crystal & method & remark & work of separation [J/m^2] \\
\hline
Os(0001) bonded to Ti-terminated Mn5Si3-type Ti$_{5}$Si$_{3}$(10$\bar{1}$1) & ML-r²SCAN+rVV10 & this method failed a lab check & 4.77 \\
CuZn(110) bonded to TiO$_{2}$(101) (anatase type) & ML-r²SCAN+rVV10 & this method failed a lab check & 0.68 \\
Cu(111) bonded to Sr-terminated cubic perovskite-type SrVO$_{3}$(001) & ML-r²SCAN+rVV10 & this method failed a lab check & 1.05 \\
Bi(0001) bonded to anti-anatase-type Mo$_{2}$N(100) & ML-r²SCAN+rVV10 & this method failed a lab check & 1.31 \\
Pt$_{3}$Sn(111) bonded to orthorhombic perovskite-type NaTaO$_{3}$(010) & ML-r²SCAN+rVV10 & this method failed a lab check & 0.67 \\
Pt3Sn(111) on HfO2(111) (baddeleyite structure) & ML-r²SCAN+rVV10 & this method failed a lab check & 1.00 \\
Sn(100) bonded to zircon-type ZrSiO$_{4}$(101) & ML-r²SCAN+rVV10 & this method failed a lab check & 0.75 \\
Rh(111) bonded to Ru-terminated caesium chloride-type RuSi(111) & ML-r²SCAN+rVV10 & this method failed a lab check & 4.30 \\
Al(111) bonded to rock salt-type VC(001) & ML-r²SCAN+rVV10 & this method failed a lab check & 1.85 \\
Fe(110) bonded to rock salt-type VN(110) & ML-r²SCAN+rVV10 & this method failed a lab check & 4.06 \\
Ru(0001) bonded to rock salt-type MgO(110) & ML-r²SCAN+rVV10 & this method failed a lab check & 2.16 \\
Ni(111) bonded to zircon-type ScPO$_{4}$(100) & ML-r²SCAN+rVV10 & this method failed a lab check & 0.82 \\